At the ML-HSE level, Ca3Ni2O7 (#36) shows a predicted band gap of 0.23 eV.

According to ML-HSE, Mn2Se3V (#11) has a predicted band gap of 1.20 eV.

At the ML-DD-r²SCANH with spin-orbit coupling level, Dy3Hf2KO9 (#8) (remark: 4f levels left out) shows a predicted band gap of 6.71 eV.

At the ML-HSE level, TiSeS (P-3m1) shows a predicted band gap of 0.04 eV.